Estimated by a model fitted to DFT

* 4H-SiC, 1NN complex of substitutional Cl on the C site with a single N atom replacing C: ML-HSE06 (remark: shallow levels aren't counted) thermodynamic charge transition level (+2/+1) from the valence band 2.17 eV
* 2H-WSe2, nearest-neighbor pair of an extra, interstitial Co atom and a K atom occupying a W site: ML-estimated HSE06 (remark: shallow levels aren't counted) transition level above valence band (+1/0) 0.05 eV
* HfSiO4 [I41/amd], one Hf atom in place of a host O atom immediately neighbouring the Sc-on-Hf substitution: estimated HSE06 (remark: shallow levels aren't counted) transition level above valence band (-1/-2) 6.01 eV
* germanium, extra, interstitial Cl atom beside a Co_Ge substitution: estimated HSE06 (remark: shallow levels aren't counted) position of the +1/0 level above the VBM 0.07 eV
* wurtzite GaN, 1NN complex of Zr at a site normally held by Ga with Ga at a site normally held by N: estimated HSE06 (remark: shallow levels aren't counted) energy of the 0/-1 transition above the valence band top 2.4 eV
* rutile (TiO2), extra H atom between lattice sites and K at an interstitial site on neighbouring sites: ML-HSE06 (remark: shallow levels aren't counted) transition level above valence band (+2/+1) 3.23 eV
* InGaZnO4 [P2/m], N_O-Zn_Ga pair, an ordered alloy: ML-estimated HSE06 (remark: shallow levels aren't counted) +3/-1 thermodynamic level (from VBM) 1.61 eV
* HfO2 [Pca21], oxygen vacancy paired with interstitial manganese: surrogate HSE06 (remark: shallow levels aren't counted) -1/-2 charge-state transition energy above the VBM 5.33 eV
* zinc-blende CdTe [F-43m], iodine substituting for tellurium beside bromine on the tellurium site: ML-estimated HSE06 (remark: shallow levels aren't counted) +2/0 thermodynamic level (from VBM) 1.46 eV
* monoclinic Ga2O3, Si in place of one Ga atom next to Sr at a Ga site: ML-predicted HSE06 (remark: shallow levels aren't counted) energy of the +1/0 transition above the valence band top 0.68 eV
* monoclinic ZrO2, B in place of one Zr atom next to a Ca_Zr substitution: ML-HSE06 (remark: shallow levels aren't counted) ε(-1/-3) above the valence band maximum 1.89 eV
* α-quartz SiO2 [P3221], complex of Li substituting for Si and a Mg_Si substitution: ML-estimated HSE06 (remark: shallow levels aren't counted) E(+1/0) − E_VBM 1.52 eV